At the ML-r2SCAN+rVV10 with HSE06 band edges level, monolayer SnSe2 on Au(100) (remark: this method failed a lab check) shows a Schottky barrier height for electrons of 0.03 eV.

According to ML-r2SCAN+rVV10 with HSE06 band edges, a Sc(0001) contact to monolayer PtS2 (remark: this method failed a lab check) has a Schottky barrier height for electrons of 1.75 eV.

According to ML-r2SCAN+rVV10 with HSE06 band edges, a Rh(100) contact to monolayer SnS (remark: this method failed a lab check) has a Schottky barrier height for electrons of 0.62 eV.

According to ML-r2SCAN+rVV10 with HSE06 band edges, a NiTe2 contact to monolayer HfSe2 (remark: this method failed a lab check) has a Schottky barrier height for electrons of 0.25 eV.

According to ML-r2SCAN+rVV10 with HSE06 band edges, a Sc(10-10) contact to monolayer HfSe2 (remark: this method failed a lab check) has a Schottky barrier height for electrons of 0.27 eV.

At the ML-r2SCAN+rVV10 with HSE06 band edges level, monolayer Bi2Se3 on Ta(111) (remark: this method failed a lab check) shows a Schottky barrier height for electrons of -0.42 eV.

According to ML-r2SCAN+rVV10 with HSE06 band edges, a Rh(111) contact to monolayer HfS2 (remark: this method failed a lab check) has a Schottky barrier height for electrons of 0.55 eV.

According to ML-r2SCAN+rVV10 with HSE06 band edges, a Mo(100) contact to monolayer MoSi2N4 (remark: this method failed a lab check) has a Schottky barrier height for electrons of -0.05 eV.